compound; method; remark; n-type barrier height [eV]
PdBi2/ML PtTe2; ML-r²SCAN+rVV10 with HSE06 band edges; this method failed a lab check; 0.54
Ag (100)/ML GeS; ML-r²SCAN+rVV10 with HSE06 band edges; this method failed a lab check; 0.78
monolayer α-In2Se3 (tetrahedral In down) on TiN(100); ML-r²SCAN+rVV10 with HSE06 band edges; this method failed a lab check; -0.11
Cu (110)/ML PdSe2; ML-r²SCAN+rVV10 with HSE06 band edges; this method failed a lab check; 0.87